Formula	Space group	Functional	Remark	Result
amorphous 57SrO–26HfO2–17TiO2 (mol%)	-	ML-r²SCAN+rVV10	a learned potential made the glass	gravimetric density 5.53 g/cm³
amorphous Nb98Zn2 oxide	-	ML-r²SCAN+rVV10	a learned potential made the glass	tensile modulus 64 GPa
Ba7Sr3Al2O13	C2/c	ML-DFT-HSE06	-	formation energy per atom -2.78 eV per atom
Mg5PdZn6	Cmmm	ML-DFT-r2SCAN	-	estimated VBM–CBM gap 0.00 eV
crystalline WZr on amorphous ZrO2	-	ML-DFT-r2SCAN	a learned potential made the glass	work of separation W_sep without relaxation 4.07 J/m^2
Eu3Ag2	P4/mbm	ML-DFT-r2SCAN	-	estimated VBM–CBM gap 0.00 eV
AlAs0.3125P0.6875/In0.125Al0.0625Ga0.8125As heterojunction, pseudomorphic on In0.125Al0.875Sb(001)	-	ML-HSE06 with spin–orbit coupling	this method failed a lab check	valence band lineup (AlAs0.3125P0.6875 measured from In0.125Al0.0625Ga0.8125As) -0.51 eV
KLaGeS4	P21	ML-r²SCAN and r²SCAN+rVV10	-	low-frequency dielectric constant 10.2